Neural-network predictions for possibly hypothetical materials.

ML-r2SCAN meta-GGA gives Ca3AlRhO6 (space group R-3c) a static k value of 12.9.
ML-r2SCAN+rVV10 with HSE06 band edges predicts that a cubic PbSe(100)/scheelite-type HfGeO4(001) stack has a VBM of PbSe relative to HfGeO4 of 4.21 eV.
ML-HSE06 with spin–orbit coupling predicts that the Hg0.4375Mg0.5625S0.375Se0.625–Hg0.125Zn0.25Cd0.625S0.875Te0.125 heterointerface, pseudomorphic on MgSe0.875Te0.125(001) (remark: this method failed a lab check) has a CBM of Hg0.125Zn0.25Cd0.625S0.875Te0.125 relative to Hg0.4375Mg0.5625S0.375Se0.625 of 0.01 eV.
ML-r2SCAN meta-GGA gives the (110) surface plane of CaNaP (space group No. 216) an ionization potential of 3.81 eV.